Machine-learning estimates, not calculations

formula & case & functional & result \\
\hline
bulk 2H-WS2 & S_i defect next to Ti substituting for W & ML-HSE06 & binding energy associated with Ti_W(-2) + S_i(0) → Ti_W–S_i(-2) 0.48 eV \\
α-GaN & Na_Ga-Zn_Ga pair & surrogate HSE06 & binding energy (positive if they attract) (Fermi level at the valence band's top) 1.07 eV \\